# Values estimated by a neural network for known or invented materials

amorphous 36.2TiO2–17.4B2O3–16.8Al2O3–29.5ZrO2 (mol%) by ML-r²SCAN+rVV10 (remark: a learned potential made the glass) -> ΔEf -3.17 eV per atom
BiCsGeO4(100) slab [P21/m] by ML-r²SCAN -> surface energy γ 0.15 J/m2
crystalline V3Nb in contact with a-ZrO2, interfacial oxygen 2 nm⁻² by ML-r²SCAN (remark: a learned potential made the glass) -> rigid work of separation 3.90 J/m2
LaAlO3(110) (Pm-3m)/BaMg2As2(0001) (P-3m1) interface by ML-r²SCAN+rVV10 with HSE06 band edges -> VBO (LaAlO3 relative to BaMg2As2) -3.38 eV
Os(0001) on MoC(10−11) (tungsten carbide structure) by ML-r²SCAN+rVV10 (remark: this method failed a lab check) -> interface separation energy 4.63 J/m2
junction between La0.5Bi0.5InO3 and SrSnO3 (substrate: BaSn0.25Ge0.75O3(001)) by an ML model of a dielectric-dependent hybrid + SOC (remark: this method failed a lab check) -> CBO (SrSnO3 relative to La0.5Bi0.5InO3) -0.93 eV
NdTe2Tl [R-3m], T/K = 300 by ML-r²SCAN+rVV10 -> isotopically pure κph 1.25 W m-1 K-1
K2PdCl6(110) (Fm-3m)/AlInP2(112) (P-4m2) [zincblende (110)] interface by ML-r²SCAN+rVV10 with HSE06 band edges -> VBO (K2PdCl6 relative to AlInP2) -1.44 eV
Rh(111)/single-layer WSSe (Se side down) junction by ML-r²SCAN+rVV10 with HSE06 band edges (remark: this method failed a lab check) -> Ec − EF at the interface 1.14 eV
CaRuRhAl2 [I-4m2] by ML-r²SCAN, quasi-harmonic to first order -> mean linear thermal expansion coefficient at room temperature from r2SCAN 9.2 ppm/K
InSb2Te4 [R-3m] by ML-r²SCAN -> electron-phonon resistivity at 300 K 167 uOhm cm
Cu9Ga15La8Pd3Si5 [Ibam] by ML-r²SCAN -> electron-phonon resistivity at 300 K 48 uOhm cm
In2O6PbRb2 [C2/m] by ML-DD-RSH-CAM with spin-orbit coupling -> estimated VBM–CBM gap 4.51 eV
Ta9As2S6 [P-62m] by ML-r²SCAN+rVV10 -> incompressibility 148 GPa
amorphous 50.4In2O3–24.1WO3–25.6ZnO (mol%) by ML-r²SCAN (remark: a learned potential made the glass) -> static dielectric constant ε0 17.0
Ge2Pb5Sn2Te9 [P21/m] by ML-r²SCAN+rVV10 -> estimated VBM–CBM gap 0.34 eV
amorphous Ca37Si16H31C16 at 2.239 g/cm³ by ML-r²SCAN+rVV10 (remark: a learned potential made the glass) -> ΔEf -0.37 eV per atom
a-Al0.7P0.3O1.8 gate dielectric on single-layer WSe2 by ML-r²SCAN with hybrid band edges (remark: a learned potential made the glass; this method failed a lab check) -> electron tunneling barrier 1.73 eV
Hf2N4Si [Fddd], T/K = 300 by ML-r²SCAN -> isotopically pure κph 12.6 W m-1 K-1
amorphous 66.7HfO2–27.5SrO–5.8Ta2O5 (mol%) by ML-r²SCAN (remark: a learned potential made the glass) -> static dielectric constant ε0 16.8
hexagonal perovskite Ba5Nb4O15, Va_Ba migration, ion charge: 2, path: the easiest by ML-r²SCAN on a learned potential's paths -> migration energy ΔEm 1.05 eV
film of CaNb2O6(100) (Pbcn) on Ga2O3(0001) (R-3c) by ML-r²SCAN+rVV10 (remark: this method failed a lab check) -> work of separation per unit area 2.00 J/m2
CuEr3S7Sn [P63], Fe_Sn center, at the allowed chemical potentials that minimize its formation energy by ML-r²SCAN with HSE06 band edges (remark: further charges may be stable) -> ΔHf (EF = E_VBM + Eg/2) 0.89 eV
NSnTa3(001) slab [Cmcm] by ML-r²SCAN -> surface energy γ 1.59 J/m2
Pm-3m KMgF3(100) on P-3m1 MgAl2C2(0001) by ML-r²SCAN+rVV10 (remark: this method failed a lab check) -> work of separation per unit area 0.92 J/m2
Pb(111)/single-layer α-In2Se3 (octahedral In down) junction by ML-r²SCAN+rVV10 -> unrelaxed W_sep 0.52 J/m2
VW3(310) slab [Pm-3n] by ML-r²SCAN -> surface energy γ 3.56 J/m2
AgZn7Ga4 [P-3m1] by ML-r²SCAN -> ΔHf 0.08 eV per atom
Bi3Te4 (2L) by ML-r²SCAN+rVV10 (remark: this method failed a lab check) -> separation energy per unit area 0.332 J/m2
Sn2SeS3 [Cm] by ML-r²SCAN and r²SCAN+rVV10 -> static k value 13.5
CoTe2Y6 [P-62m] by ML-HSE -> estimated VBM–CBM gap 0.00 eV
a-Ge39Sb10S51 by ML-r²SCAN+D3 (remark: a learned potential made the glass) -> formation energy E_f -0.17 eV per atom